Estimates from a network trained on simulations for known or invented materials (not simulated directly)

- CsTiBr3 [C2/m]: ML-r²SCAN+U+rVV10 mean phonon frequency 107 cm-1
- Ag2GeTiO5 [C2/m]: ML-r²SCAN+U mean phonon frequency 325 cm-1
- Ba3AcInO6 [R-3c]: ML-DFT (r2SCAN) mean phonon frequency 221 cm-1
- In2MgSiSe3S [Cm]: ML-r²SCAN+rVV10 mean phonon frequency 168 cm-1
- RbBa9AlNi8O21 [R-3]: ML-r²SCAN+U mean phonon frequency 290 cm-1
- Cr3Al2C [P4_132]: ML-DFT (r2SCAN) mean phonon frequency 312 cm-1
- Na2AgGaAs2 [Cmce]: ML-DFT (r2SCAN) mean phonon frequency 132 cm-1
- Dy2O2Se [I4/mmm]: ML-DFT (r2SCAN) mean phonon frequency 257 cm-1
- BePtSb [F-43m]: ML-DFT (r2SCAN) mean phonon frequency 204 cm-1
- BaCuO2Br [Cmcm]: ML-DFT (r2SCAN) mean phonon frequency 258 cm-1
- CsPbPS4 [Pnma]: ML-r²SCAN+rVV10 mean phonon frequency 201 cm-1
- MoAlCN [P6_3mc]: ML-DFT (r2SCAN) mean phonon frequency 473 cm-1